Estimates for ideal, clean interfaces

estimated r2SCAN+rVV10 predicts that tetragonal TiAl(101) on top of MAX-phase Zr2InN(0001) has a work per unit area to separate the interface into two free surfaces of 3.8 J/m^2.